Values estimated by a neural network:

Q: What does ML-r2SCAN+rVV10 give for a film of gold(111) on cubic cadmium selenide (100) (remark: this method failed a lab check)?
A: The work of separation per unit area is 1.0 J/m².

Q: What does ML-r2SCAN+rVV10 give for a film of Sb2Te2Se(0001) on AlInN2(010) [wurtzite (10-10)] (remark: this method failed a lab check)?
A: The work of separation per unit area is 0.6 J/m².

Q: What does ML-r2SCAN+rVV10 give for a film of tin dioxide (110) on Ir2Si(010) (remark: this method failed a lab check)?
A: The work of separation per unit area is 1.9 J/m².

Q: What does ML-r2SCAN+rVV10 give for a film of copper tantalum telluride (100) on zirconium germanate (101) [I41/amd] (remark: this method failed a lab check)?
A: The work of separation per unit area is 0.8 J/m².

Q: What does ML-r2SCAN+rVV10 give for Pm-3m HfRu(110) on Cmcm NiB(010) (remark: this method failed a lab check)?
A: The work of separation per unit area is 3.9 J/m².

Q: What does ML-r2SCAN+rVV10 give for a film of platinum diarsenide (100) on bismuth indate (110), fit 2 (remark: this method failed a lab check)?
A: The work of separation per unit area is 1.1 J/m².

Task: estimate the ML-r2SCAN+rVV10 result for a film of thallium(0001) on zinc selenide (110) (remark: this method failed a lab check).
Answer: work of separation per unit area 0.4 J/m²

Q: What does ML-r2SCAN+rVV10 give for a film of gallium phosphide (100) on zinc diselenide (110) (remark: this method failed a lab check)?
A: The work of separation per unit area is 1.4 J/m².

Task: estimate the ML-r2SCAN+rVV10 result for a film of ErMg(110) on V3S(101) (remark: this method failed a lab check).
Answer: work of separation per unit area 2.7 J/m²

Q: What does ML-r2SCAN+rVV10 give for P-62m NaO(10-10) on Imm2 SrSi6N8(010) (remark: this method failed a lab check)?
A: The work of separation per unit area is 2.2 J/m².

Task: estimate the ML-r2SCAN+rVV10 result for a film of silicon carbide (110) [F-43m] on barium oxide (100) (remark: this method failed a lab check).
Answer: work of separation per unit area 1.1 J/m²

Q: What does ML-r2SCAN+rVV10 give for a film of strontium cyanamide (11-20) on lanthanum indate (110) (remark: this method failed a lab check)?
A: The work of separation per unit area is 1.3 J/m².

Task: estimate the ML-r2SCAN+rVV10 result for a film of barium molybdate (001) on Ga2AsP(100) [zincblende (110)] (remark: this method failed a lab check).
Answer: work of separation per unit area 0.6 J/m²

Task: estimate the ML-r2SCAN+rVV10 result for Fm-3m Mn(111) on R-3m BaGeF6(11-20) (remark: this method failed a lab check).
Answer: work of separation per unit area 0.5 J/m²

Task: estimate the ML-r2SCAN+rVV10 result for a film of Cu3Au(110) on SiC2N4(110) (remark: this method failed a lab check).
Answer: work of separation per unit area 0.7 J/m²

Task: estimate the ML-r2SCAN+rVV10 result for a film of palladium(111) on Nb3B2(100) (remark: this method failed a lab check).
Answer: work of separation per unit area 4.9 J/m²

Q: What does ML-r2SCAN+rVV10 give for I222 Ag2BaSnS4(010) on Ibam Ba2CdBi2(110) (remark: this method failed a lab check)?
A: The work of separation per unit area is 0.6 J/m².

Q: What does ML-r2SCAN+rVV10 give for a film of argon(100) on tetragonal hafnium oxide (101) (remark: this method failed a lab check)?
A: The work of separation per unit area is 0.1 J/m².

Q: What does ML-r2SCAN+rVV10 give for a film of PtCoO2(11-20) on PtAl(100) (remark: this method failed a lab check)?
A: The work of separation per unit area is 2.6 J/m².

Q: What does ML-r2SCAN+rVV10 give for Fm-3m PaN(100) on Pm-3m MgPd(100) (remark: this method failed a lab check)?
A: The work of separation per unit area is 3.0 J/m².

Q: What does ML-r2SCAN+rVV10 give for Pm-3n Nb3Te(100) on Pnma GeSe(100), fit 2 (remark: this method failed a lab check)?
A: The work of separation per unit area is 2.1 J/m².

Task: estimate the ML-r2SCAN+rVV10 result for a film of Sr2SnS4(100) on barium peroxide (001) (remark: this method failed a lab check).
Answer: work of separation per unit area 0.4 J/m²

Q: What does ML-r2SCAN+rVV10 give for a film of hexagonal gallium nitride (11-20) on scandium disilicate (110) (remark: this method failed a lab check)?
A: The work of separation per unit area is 1.3 J/m².

Q: What does ML-r2SCAN+rVV10 give for a film of AlInAs2(001) [zincblende (100)] on cubic lanthanum(100) (remark: this method failed a lab check)?
A: The work of separation per unit area is 2.4 J/m².

Q: What does ML-r2SCAN+rVV10 give for a film of indium(101) on niobium monoboride (010) (remark: this method failed a lab check)?
A: The work of separation per unit area is 3.2 J/m².

Task: estimate the ML-r2SCAN+rVV10 result for a film of hafnium diboride (0001) on molybdenum diselenide (0001) (remark: this method failed a lab check).
Answer: work of separation per unit area 2.0 J/m²

Q: What does ML-r2SCAN+rVV10 give for a film of ruthenium diphosphide (101) on trigonal silica(10-10) (remark: this method failed a lab check)?
A: The work of separation per unit area is 2.3 J/m².

Q: What does ML-r2SCAN+rVV10 give for a film of digallium pentatelluride (100) on tungsten carbide (10-10) (remark: this method failed a lab check)?
A: The work of separation per unit area is 0.9 J/m².

Task: estimate the ML-r2SCAN+rVV10 result for a film of NaScO2(0001) on trigonal lanthanum oxide (01-11) (remark: this method failed a lab check).
Answer: work of separation per unit area 0.7 J/m²

Task: estimate the ML-r2SCAN+rVV10 result for a film of ditellurium pentoxide (001) on cubic copper(I) iodide (100), fit 2 (remark: this method failed a lab check).
Answer: work of separation per unit area 0.5 J/m²

Task: estimate the ML-r2SCAN+rVV10 result for a film of silver aluminum sulfide (101) on RuGa2(111) (remark: this method failed a lab check).
Answer: work of separation per unit area 1.3 J/m²

Q: What does ML-r2SCAN+rVV10 give for P21/c TlAsS2(001) on Pnnm RuAs2(101) (remark: this method failed a lab check)?
A: The work of separation per unit area is 1.0 J/m².